{"formula": "HfN(100)–1L PtS2 interface", "xc": "ML-r²SCAN+rVV10 with HSE06 band edges", "remark": "this method failed a lab check", "Schottky barrier height for electrons [eV]": 1.04}